hexagonal hafnium(0001) contact on wurtz-stannite Cu2MgSiS4(110) by ML-r2SCAN+rVV10 with HSE06 band edges (remark: this method failed a lab check) → electron barrier 1.48 eV
cubic ZrSeS in P2_13, no. 198, aluminum-for-selenium substitution (Al(Se)) by ML-HSE06 (remark: further charges may be stable) → transition level above valence band (0/-1) 1.50 eV
tetragonal tin dioxide (110) grown on tetragonal NiSi3P4(100), fit 2 by ML-r2SCAN+rVV10 (remark: this method failed a lab check) → work of separation 1.55 J/m²
cubic Mo3Ga(100) grown on cubic carbon(100), fit 2 by ML-r2SCAN+rVV10 (remark: this method failed a lab check) → work of separation 4.62 J/m²
silver(001)–ditungsten carbide (111) (ζ-Fe2N type) interface by ML-r2SCAN+rVV10 (remark: this method failed a lab check) → work of separation 2.46 J/m²
rhombohedral BaMn3(CO3)4 in R32, no. 155, palladium-for-carbon substitution (Pd(C)) by ML-HSE06 (remark: further charges may be stable) → transition level above valence band (0/-1) 1.80 eV
hexagonal Y3Zn3N5(10-10) surface in P6_3/mmc, no. 194 by ML-r2SCAN → surface energy 1.40 J/m²
In0.9375Ga0.0625As0.9375P0.0625/indium phosphide interface, pseudomorphic on InP(001) by ML-HSE06+SOC (remark: this method failed a lab check) → hole barrier from the first layer into the second 0.54 eV
melt-quenched amorphous Ti0.43Ta0.4La0.17O2.115 by ML-HSE06 (remark: a learned potential made the glass) → estimated gap with tail states 4.32 eV
Ti3AlC2 on Ga2AsSb(001) by ML-r2SCAN with HSE06 band edges (remark: this method failed a lab check) → electron barrier 0.02 eV
GaPO4 in Cmcm, interstitial P by ML-r2SCAN with HSE06 band edges (remark: further charges may be stable) → transition level above valence band (+1/0) 4.59 eV
melt-quenched amorphous Si0.85Na0.15O1.78 by ML-r2SCAN+rVV10 (remark: a learned potential made the glass) → density 2.27 g/cm³
Ag0.5K0.5TaO3/KNb0.75Ta0.25O3 interface, pseudomorphic on KTaO3(001) by an ML model of a dielectric-dependent hybrid+SOC (remark: this method failed a lab check) → hole barrier from the first layer into the second 0.12 eV
monoclinic Sr2BaWO6(11-2) surface in P2_1/c, no. 14 by ML-r2SCAN → surface energy 0.78 J/m²
melt-quenched amorphous Ge0.24Si0.08As0.28Se0.3S0.1 by ML-r2SCAN+D3 (remark: a learned potential made the glass) → formation energy -0.11 eV/atom
Sc2RhIr11Sn2B2 in P4/mmm by ML-r2SCAN → estimated band gap 0.00 eV
monoclinic BaZn2(PO4)2 in P2_1/c, no. 14, zinc vacancy defect (v(Zn)), Δμ at the growth limit of lowest defect ΔH_f by ML-r2SCAN with HSE06 band edges (remark: further charges may be stable) → formation energy with Fermi level in mid gap 1.66 eV
hexagonal DyCu4Be(0001) surface in P-6m2, no. 187 by ML-r2SCAN → work function 3.99 eV
monoclinic Na2Li2ThS4 in C2/m, no. 12 by ML-r2SCAN → mean electron mass 1.00 electron masses
crystalline HfNiC2 on amorphous ZrO2 with 4.5 O/nm² between them by ML-r2SCAN (remark: a learned potential made the glass) → unrelaxed work of separation 3.89 J/m²
Hg0.3125Mg0.6875Se/In0.125Al0.875As0.375Sb0.625 on InP(001) by ML-HSE06+SOC (remark: this method failed a lab check) → electron barrier from the first layer into the second 0.84 eV
cubic BP (boron monophosphide) in F-43m, no. 216, carbon-for-phosphorus substitution (C(P)) by an ML model of the study of a defect (r2SCAN, against HSE06's band edges) (remark: further charges may be stable) → defect's formation energy in mid-gap, under the growth that favours it 1.46 eV
P-3m1 Ba3MgNb2O9(10-12) on Cmc21 HfGeTe4(010) by ML-r2SCAN+rVV10 with HSE06 band edges → valence offset (film less substrate) -2.68 eV
melt-quenched amorphous Sn0.08Ge0.17Sb0.41S0.34 by ML-r2SCAN+rVV10 (remark: a learned potential made the glass) → density 4.93 g/cm³
Cd0.8125Zn0.1875Se/Al0.875Ga0.125As0.0625Sb0.9375 interface, pseudomorphic on GaAs(001) by ML-HSE06+SOC (remark: this method failed a lab check) → hole barrier from the first layer into the second -1.44 eV
iridium ditelluride–ML gallium(II) sulfide interface by ML-r2SCAN+rVV10 → unrelaxed work of separation 0.24 J/m²
In4P6N12S in Cm, (130) surface by ML-r2SCAN → surface energy 1.02 J/m²
monolayer α-In2Se3 (tetrahedral In down) on In(001) by ML-r2SCAN+rVV10 with HSE06 band edges (remark: this method failed a lab check) → electron barrier 0.15 eV
trigonal SnSb2O6 in P321, no. 150 by ML-r2SCAN → bulk modulus 157 GPa
rhombohedral Sr6FeCr(BO3)6 in R-3, no. 148 by ML-r2SCAN+U (remark: without LO-TO splitting) → top optical phonon 1348 cm⁻¹
cubic indium arsenide (110) on indium monoselenide (0001) (P-6m2) by ML-r2SCAN+rVV10 with HSE06 band edges → valence offset (film less substrate) 0.61 eV
monoclinic CoSc(PO4)2 in P2_1/m, no. 11 by ML-HSE06 → estimated band gap 2.57 eV